{"compound": "amorphous Si21Hf7.3Zr5O66.7", "method": "ML-r²SCAN with HSE06's shift", "remark": "a learned potential made the glass; this method failed a lab check", "predicted Eg (Tauc) [eV]": 5.87}
{"compound": "amorphous Si19.7Sr16.5Al3.1O60.6", "method": "ML-r²SCAN with HSE06's shift", "remark": "a learned potential made the glass; this method failed a lab check", "predicted Eg (Tauc) [eV]": 6.02}
{"compound": "amorphous Ge49Si16Se35", "method": "ML-r²SCAN with HSE06's shift", "remark": "a learned potential made the glass; this method failed a lab check", "predicted Eg (Tauc) [eV]": 0.81}
{"compound": "amorphous La17Zr15.2Hf4O63.8", "method": "ML-r²SCAN with HSE06's shift", "remark": "a learned potential made the glass; this method failed a lab check", "predicted Eg (Tauc) [eV]": 5.23}